{"compound": "BP(110) [F-43m]/Mg2Ge(111) [Fm-3m] heterojunction", "method": "ML-r2SCAN+rVV10 with HSE06 band edges", "band offset VBM(BP) − VBM(Mg2Ge) [eV]": -0.88}